* Sr$_{3}$CaMn$_{2}$Zn$_{10}$Pd (Cmcm, no. 63): ML-r2SCAN+rVV10 worst-axis resistivity scaling figure of merit ρ$_{0}$ × λ 48.9 ×10⁻¹⁶ Ω m²
* Ti$_{7}$In$_{2}$Co$_{2}$Si (R-3m, no. 166): ML-r2SCAN meta-GGA worst-axis resistivity scaling figure of merit ρ$_{0}$ × λ 43.5 ×10⁻¹⁶ Ω m²
* Zr$_{3}$PdAl$_{3}$Si$_{2}$ (P-62m, no. 189): ML-r2SCAN meta-GGA worst-axis resistivity scaling figure of merit ρ$_{0}$ × λ 26.6 ×10⁻¹⁶ Ω m²
* Sc$_{5}$Al$_{6}$ (Immm, no. 71): ML-r2SCAN meta-GGA worst-axis resistivity scaling figure of merit ρ$_{0}$ × λ 29.9 ×10⁻¹⁶ Ω m²
* Hf2CuGa3 (Fmmm): ML-r2SCAN meta-GGA worst-axis resistivity scaling figure of merit ρ$_{0}$ × λ 27.7 ×10⁻¹⁶ Ω m²
* TiPdPt$_{4}$ (Cmmm, no. 65): ML-r2SCAN meta-GGA worst-axis resistivity scaling figure of merit ρ$_{0}$ × λ 14.8 ×10⁻¹⁶ Ω m²
* TiP (Pnma, no. 62): ML-r2SCAN meta-GGA worst-axis resistivity scaling figure of merit ρ$_{0}$ × λ 25.9 ×10⁻¹⁶ Ω m²
* HfV$_{2}$Pd$_{8}$ (C2/m, no. 12): ML-r2SCAN meta-GGA worst-axis resistivity scaling figure of merit ρ$_{0}$ × λ 30.8 ×10⁻¹⁶ Ω m²
* Zr$_{6}$MnGa$_{2}$ (P-62m, no. 189): ML-r2SCAN meta-GGA worst-axis resistivity scaling figure of merit ρ$_{0}$ × λ 37.0 ×10⁻¹⁶ Ω m²
* Zr$_{2}$VCuSn$_{2}$ (R3, no. 146): ML-r2SCAN meta-GGA worst-axis resistivity scaling figure of merit ρ$_{0}$ × λ 82 ×10⁻¹⁶ Ω m²
* Y$_{2}$Ti$_{9}$InSi$_{3}$ (C2/m, no. 12): ML-r2SCAN meta-GGA worst-axis resistivity scaling figure of merit ρ$_{0}$ × λ 59 ×10⁻¹⁶ Ω m²
* Hf$_{6}$CoSi$_{3}$Ir (P4/mbm, no. 127): ML-r2SCAN meta-GGA worst-axis resistivity scaling figure of merit ρ$_{0}$ × λ 33.6 ×10⁻¹⁶ Ω m²
* CrGaCu (I4mm, no. 107): ML-r2SCAN meta-GGA worst-axis resistivity scaling figure of merit ρ$_{0}$ × λ 30.9 ×10⁻¹⁶ Ω m²
* YbAuB (Imm2, no. 44): ML-r2SCAN meta-GGA worst-axis resistivity scaling figure of merit ρ$_{0}$ × λ 26.7 ×10⁻¹⁶ Ω m²
* Ti$_{2}$CuMn$_{2}$ (R-3m, no. 166): ML-r2SCAN meta-GGA worst-axis resistivity scaling figure of merit ρ$_{0}$ × λ 24.6 ×10⁻¹⁶ Ω m²
* Fe2GaTe (P-62m): ML-r2SCAN meta-GGA worst-axis resistivity scaling figure of merit ρ$_{0}$ × λ 68 ×10⁻¹⁶ Ω m²
* LaSb$_{2}$In$_{2}$ (P4/nmm, no. 129): ML-r2SCAN meta-GGA worst-axis resistivity scaling figure of merit ρ$_{0}$ × λ 109 ×10⁻¹⁶ Ω m²
* Mg$_{2}$Ru$_{2}$GeSi (P4mm, no. 99): ML-r2SCAN meta-GGA worst-axis resistivity scaling figure of merit ρ$_{0}$ × λ 59 ×10⁻¹⁶ Ω m²
* Y$_{5}$Zn$_{2}$NiRh$_{4}$ (I4/mmm, no. 139): ML-r2SCAN meta-GGA worst-axis resistivity scaling figure of merit ρ$_{0}$ × λ 21.3 ×10⁻¹⁶ Ω m²
* WRu$_{5}$Al$_{6}$ (Immm, no. 71): ML-r2SCAN meta-GGA worst-axis resistivity scaling figure of merit ρ$_{0}$ × λ 13.4 ×10⁻¹⁶ Ω m²
* Ba$_{4}$RhPb (P2/m, no. 10): ML-r2SCAN+rVV10 worst-axis resistivity scaling figure of merit ρ$_{0}$ × λ 76 ×10⁻¹⁶ Ω m²
* Hf$_{3}$Cu$_{4}$Zn (R-3m, no. 166): ML-r2SCAN meta-GGA worst-axis resistivity scaling figure of merit ρ$_{0}$ × λ 18.3 ×10⁻¹⁶ Ω m²
* NRh$_{6}$Si$_{4}$ (P-6m2, no. 187): ML-r2SCAN meta-GGA worst-axis resistivity scaling figure of merit ρ$_{0}$ × λ 25.7 ×10⁻¹⁶ Ω m²
* ScRu$_{2}$Ge (P4/mmm, no. 123): ML-r2SCAN meta-GGA worst-axis resistivity scaling figure of merit ρ$_{0}$ × λ 13.3 ×10⁻¹⁶ Ω m²